Approximate values from a learned model for materials that may not exist (not simulated directly)

ML-r2SCAN meta-GGA predicts that ScPd4Si2 [Cmmm] has an intraband plasma frequency of 4.91 eV.

ML-r2SCAN+U predicts that monoclinic Cu4Y3VO8 [C2] has a predicted band gap Eg of 1.20 eV.

ML-r2SCAN+rVV10 gives Ta14.5Ba14.5Pb10.2O60.9 glass (remark: a learned potential made the glass) an energy of formation ΔEf of -2.83 eV/atom.

ML-r2SCAN meta-GGA predicts that hexagonal PuCu2 [P6/mmm] has a bulk elastic modulus of 85 GPa.

ML-r2SCAN meta-GGA gives Th6CuBi2 [P-62m] a predicted band gap Eg of 0.00 eV.

ML-r2SCAN+rVV10 gives Sb(0001) on TiB(210) (FeB structure) (remark: this method failed a lab check) an ideal work of separation of 1.53 J/m^2.

ML-r2SCAN+rVV10 gives hexagonal BiSb2Se4 [P6/mmm] a predicted band gap Eg of 0.00 eV.

ML-r2SCAN meta-GGA gives a dilute solid solution of sulfur in cubic Ir [Fm-3m] a heat of solution with respect to the pure elemental solute of 2.83 eV.

ML-r2SCAN+U and HSE06 gives La4NiO8 [Cmmm] an electronic contribution to the dielectric constant of 5.06.

ML-r2SCAN+U+rVV10 predicts that monoclinic Ni(H2AsO4)2·2H2O [P2_1/c] has a predicted band gap Eg of 4.30 eV.

ML-r2SCAN+rVV10 with HSE06 band edges gives Se on As's site in InGaAs2 [I-42d] (in the growth that favours it most) (remark: further charges may be stable) an E_form (EF at midgap) of 0.09 eV.

ML-r2SCAN meta-GGA predicts that tetragonal HfNi2Rh [P4/mmm] has a shear modulus of elasticity of 101 GPa.

ML-DD-RSH-CAM predicts that Ti_i in monoclinic Ba5Ti2N6 [C2/c] (remark: further charges may be stable) has a (+/0) defect level above the top of the valence band of 2.56 eV.

ML-r2SCAN meta-GGA predicts that rhombohedral LiY2CuSe4 [R3m] has an average electron effective mass of 0.63 mₑ.

ML-r2SCAN+rVV10 with HSE06 band edges gives Va_As in cubic In7GaAs8 [F-43m] (remark: further charges may be stable) a (+/0) defect level above the top of the valence band of 0.42 eV.

ML-r2SCAN+rVV10, from the Fermi surface predicts that orthorhombic La2Ni3Zn [Fmmm] has an average unscreened plasma frequency of 3.34 eV.

ML-r2SCAN meta-GGA predicts that crystalline TaAlN2/a-Al2O3 (remark: a learned potential made the glass) has an ideal work of separation with unrelaxed surfaces of 2.26 J/m^2.

ML-r2SCAN with HSE06 band edges gives the Ga2AsSb(001)/YIr interface (remark: this method failed a lab check) a φBn of -0.15 eV.

ML-r2SCAN meta-GGA gives monoclinic Ca3Ga2Ge4O14 [C2] a shear modulus of elasticity of 43.8 GPa.

ML-r2SCAN+rVV10 with HSE06 band edges gives I4/mcm TlSe(100) covered by R-3 CaSnO3(01-12) a hole barrier from CaSnO3 into TlSe of -2.58 eV.

ML-r2SCAN+rVV10 with HSE06 band edges predicts that 1L SnSe/Sc(0001) (remark: this method failed a lab check) has a φBn of 0.74 eV.

ML-r2SCAN+rVV10 on a learned potential's paths predicts that vacancy-mediated Pd self-diffusion in monoclinic SrSnBi8Pd3Rh2 [Cm] (path: the easiest) has an E_mig of 1.49 eV.

ML-r2SCAN+rVV10 predicts that Ta23.2Bi5.7Na2.9O68.2 glass (remark: a learned potential made the glass) has a Young's modulus of elasticity of 78 GPa.

ML-r2SCAN+rVV10 with HSE06 band edges predicts that Fm-3m CdF2(111) contacted by P-3m1 PtSe2(0001), lattice match 2 (remark: this method failed a lab check) has a φBn of 1.08 eV.

ML-HSE06 + SOC gives the InAs/In0.375Al0.5625Ga0.0625As heterojunction on a (110) InAs substrate (remark: this method failed a lab check) a hole barrier from InAs into In0.375Al0.5625Ga0.0625As of 0.10 eV.

ML-r2SCAN+rVV10 predicts that Ni2InBi3 [Cmcm] (remark: without LO-TO splitting) has an ω_max(Γ) of 212 cm^-1.

ML-r2SCAN+rVV10 gives triclinic Sr3TaNb7SnO24 [P1] (remark: without LO-TO splitting) an ω_max(Γ) of 922 cm^-1.

ML-r2SCAN with HSE06 band edges predicts that the AlN(0001)/Rh2Sn interface (remark: this method failed a lab check) has a φBn of 2.53 eV.

ML-r2SCAN with HSE06 band edges gives the GaN(000-1)/YZn12 interface (remark: this method failed a lab check) a φBn of 1.27 eV.

ML-r2SCAN+rVV10 predicts that Pm-3n Mo3Si(100) on a P4/nmm AgLaOS(001) substrate (remark: this method failed a lab check) has an ideal work of separation of 2.49 J/m^2.

ML-r2SCAN meta-GGA predicts that orthorhombic Y4Ag4Br21F7 [Cmce] has a predicted band gap Eg of 0.12 eV.

ML-r2SCAN with HSE06 band edges gives Nb_Mo in cubic Ba2MgMoO6 [Fm-3m] (remark: further charges may be stable) a (0/-) defect level above the top of the valence band of 0.77 eV.